Estimates for ideal, clean interfaces

When Ti(0001) on TiN(001) (rock salt type) is calculated with ML-r2SCAN+rVV10 (remark: this method has passed no lab check, and failed one on pairs that react), the ideal work of separation is 3.16 J/m^2. When a film of orthorhombic PtGe(001) on trigonal Ag2F(10-10) is calculated with ML-r2SCAN+rVV10, the ideal work of separation is 1.83 J/m^2. When a film of tetragonal Bi2O2Se(112) on tetragonal BiOI(001) is calculated with ML-r2SCAN+rVV10, the ideal work of separation is 0.3 J/m^2. We ran ML-r2SCAN+rVV10 on a film of hexagonal Mg(10-11) on tetragonal NbPd3(112) and found that its ideal work of separation is 2.89 J/m^2. We ran ML-r2SCAN+rVV10 on a film of orthorhombic VB(010) on tetragonal MgF2(110) (remark: this method failed a lab check: work of separation) and found that its ideal work of separation is 0.98 J/m^2. We ran ML-r2SCAN+rVV10 on Cmcm BaPd(111) on Cmcm HfGe2(001) and found that its ideal work of separation is 1.7 J/m^2. We ran ML-r2SCAN+rVV10 on Sn(100) on YAlO3(100) (orthorhombic perovskite structure) (remark: this method failed a lab check: a work of adhesion's change between two substrates) and found that its ideal work of separation is 0.74 J/m^2. We ran ML-r2SCAN+rVV10 on P6/mmm TaB2(10-11) on Cmcm HfSi2(001) and found that its ideal work of separation is 2.63 J/m^2.